Rough figures, taken from calculations and perturbed at random

α-Al2O3 (space group R-3c), nearest-neighbor pair of a vacancy on the oxygen site and germanium in place of one aluminum atom
functional: approximate HSE06
remark: Ge_Al–v_O can rearrange into a lower defect
ε(-1/-2) − E_V: 6.84 eV

4H-SiC, P replacing a C atom paired with S replacing a C atom
functional: approximate HSE06
transition level above valence band (+1/0): 3.32 eV

monoclinic HfO2, F atom at an interstitial site beside substitutional C on the O sublattice
functional: approximate HSE06
remark: C_O–F_i(+3) can rearrange into a lower defect; C_O–F_i(+1) can rearrange into a lower defect; C_O–F_i can rearrange into a lower defect
ε(+3/+1) − E_V: 3.01 eV

β-Si3N4, Si substituting for N paired with an O atom at an interstitial site
functional: approximate HSE06
remark: Si_N–O_i(+3) can rearrange into a lower defect; the host may rearrange around Si_N–O_i(+3); Si_N–O_i(+1) can rearrange into a lower defect; the host may rearrange around Si_N–O_i(+1); Si_N–O_i can rearrange into a lower defect
(+3/+1) level measured from the valence band maximum: 1.4 eV

wurtzite GaN, P_N-Sc_Ga complex
functional: approximate HSE06
remark: P_N–Sc_Ga(+6) can rearrange into a lower defect; P_N–Sc_Ga(+6) may not be converged
transition level above valence band (+6/+1): 0.45 eV

hafnon (HfSiO4), complex of La on the Hf site and Si replacing a Hf atom
functional: approximate HSE06
E(0/-1) − E_VBM: 1.18 eV